Estimated by a model fitted to DFT

| compound | space group | case | method | result |
|---|---|---|---|---|
| α-Al2O3 | R-3c | Be on Al's site next to a vacancy of Al | estimated HSE06 | pair binding energy (neutral defects, energy released on pairing) 1.04 eV |
| m-HfO₂ | - | tungsten–iron defect pair (W_Hf–Feᵢ) | ML-HSE06 | pair binding energy ((W_Hf-Feᵢ)⁵⁺ formed from W_Hf²⁺ + Feᵢ³⁺, energy released on pairing) -1.17 eV |